Calculated results with some random noise added

{"formula": "HfZrO4", "sg": "Pc", "case": "Mg on Hf's site next to W on Hf's site, an ordered alloy", "xc": "approximate hybrid DFT (HSE06)", "remark": "the host may rearrange around Mg_Hf–W_Hf(+3); the host may rearrange around Mg_Hf–W_Hf(+2)", "transition level below conduction band (+3/+2) [eV]": 5.1}